Predictions of a model fitted to DFT for materials that may not exist:

Compound & Symmetry & Theory & Result \\
\hline
Sr₄Sb₂O & I4/mmm, no. 139 & ML-DFT (r2SCAN) & average linear thermal expansivity at T = 300 K 15.7 ×10⁻⁶ K⁻¹ \\
palladium(111)–magnesium oxide (110) (rock salt structure) interface & - & ML-r2SCAN+rVV10 with HSE06 band edges & barrier height ΦBn 3.62 eV \\
CaZnSiPtF₁₂ & Fm3̄m, no. 225 & ML-r2SCAN0 & E_form -2.93 eV atom⁻¹ \\
C₄H₇AlO₆P₂S₂ & P1̄, no. 2 & ML-hybrid DFT (HSE06) & estimated electronic band gap 4.98 eV \\